Output of a DFT surrogate (not simulated directly):

With ML-r2SCAN+U, we obtain for BiCoIn3MoO10 in Ibca a shear modulus G of 68 GPa.